interface of β-Al0.5In0.25Ga1.25O3 with β-AlGaO3, (001) orientation, at the in-plane lattice constant of β-Al0.5Ga1.5O3 / an ML model of a dielectric-dependent hybrid with spin–orbit coupling (remark: this method failed a lab check) / ΔE_c (β-AlGaO3 relative to β-Al0.5In0.25Ga1.25O3) 0.77 eV
interface of NaSbO3 with LaScO3, (001) orientation, at the in-plane lattice constant of K0.5Ag0.5TaO3 / an ML model of a dielectric-dependent hybrid with spin–orbit coupling (remark: this method failed a lab check) / ΔE_c (LaScO3 relative to NaSbO3) 3.87 eV
interface of SrHf0.75Zr0.25O3 with LaSc0.5Ga0.5O3, (001) orientation, at the in-plane lattice constant of BaGeO3 / an ML model of a dielectric-dependent hybrid with spin–orbit coupling (remark: this method failed a lab check) / ΔE_c (LaGa0.5Sc0.5O3 relative to SrZr0.25Hf0.75O3) 0.83 eV
interface of PbSnO3 with Y0.5La0.5ScO3, (001) orientation, at the in-plane lattice constant of SrHf0.5Ge0.5O3 / an ML model of a dielectric-dependent hybrid with spin–orbit coupling (remark: this method failed a lab check) / ΔE_c (La0.5Y0.5ScO3 relative to PbSnO3) 2.67 eV
interface of AgNbO3 with Ag0.5K0.5TaO3, (001) orientation, at the in-plane lattice constant of Sr0.5Pb0.5TiO3 / an ML model of a dielectric-dependent hybrid with spin–orbit coupling (remark: this method failed a lab check) / ΔE_c (K0.5Ag0.5TaO3 relative to AgNbO3) 0.72 eV
interface of BiIn0.5Sc0.5O3 with Pb0.5Ba0.5TiO3, (001) orientation, at the in-plane lattice constant of KTaO3 / an ML model of a dielectric-dependent hybrid with spin–orbit coupling (remark: this method failed a lab check) / ΔE_c (Ba0.5Pb0.5TiO3 relative to BiSc0.5In0.5O3) -1.07 eV
β-Al0.75Ga1.25O3/β-AlGaO3 on β-Al0.5In0.5GaO3(−201) / an ML model of a dielectric-dependent hybrid with spin–orbit coupling (remark: this method failed a lab check) / ΔE_c (β-AlGaO3 relative to β-Al0.75Ga1.25O3) 0.25 eV
interface of CaZrO3 with PbTiO3, (001) orientation, at the in-plane lattice constant of KTaO3 / an ML model of a dielectric-dependent hybrid with spin–orbit coupling (remark: this method failed a lab check) / ΔE_c (PbTiO3 relative to CaZrO3) -2.25 eV